## orthorhombic ordered GeSe₀.₅S₀.₅ (Pnma)
ML-DFT-HSE06 results
formation energy: -0.3 eV per atom